{"formula": "HfNb14Ru", "sg": "Cmmm", "xc": "ML-r2SCAN", "N(E_F) with SOC [per eV per atom]": 1.17}
{"formula": "Au2Ca5", "sg": "C2/c", "xc": "ML-r2SCAN", "N(E_F) with SOC [per eV per atom]": 0.78}
{"formula": "La2Ir2Ga", "sg": "C2/c", "xc": "ML-r2SCAN", "N(E_F) with SOC [per eV per atom]": 0.444}
{"formula": "Pt3Cu8Mo", "sg": "P3m1", "xc": "ML-r2SCAN", "N(E_F) with SOC [per eV per atom]": 0.490}